Properties predicted by machine learning for known or invented materials.

When the (001) face of Ba2TeSe4 [I4/m, No. 87] (from the bulk band edges) is calculated with ML-HSE06, the IP is 4.80 eV. We ran ML-HSE06 on the (01-11) surface of SrCa2As2 [P-3m1] (from the bulk band edges) and found that its IP is 3.72 eV.